Formula; Space group; Method; Refractive index at 589 nm
TlSrTeI; R3m; ML-r2SCAN+rVV10 shifted to the HSE06 gap; 2.57
C18H14O2Se2; P1; ML-r2SCAN+rVV10 shifted to the HSE06 gap; 2.03
Cu3Ni(OH)6F2; P2_1/m; ML-r2SCAN+U shifted to the HSE06 gap; 1.76
Sr3WN4; Pmn21; ML-r2SCAN+rVV10 shifted to the HSE06 gap; 2.32
Sm6Cd3Se4S2O6; P-1; ML-r2SCAN shifted to the HSE06 gap; 2.53
FrPuF6; C2/m; ML-r2SCAN shifted to the HSE06 gap; 1.56
Sr2ThRuO6; Fm-3m; ML-r2SCAN shifted to the HSE06 gap; 2.25
Rb2Ti(OH)6; R-3; ML-r2SCAN shifted to the HSE06 gap; 1.71
Ba3InS4Cl; Pn-3; ML-r2SCAN+rVV10 shifted to the HSE06 gap; 2.21
Rb2PaSBr5; I4mm; ML-r2SCAN+rVV10 shifted to the HSE06 gap; 1.93
SrPtTeO6; P312; ML-r2SCAN shifted to the HSE06 gap; 2.04
TlNpO4; P2_1/c; ML-r2SCAN shifted to the HSE06 gap; 2.25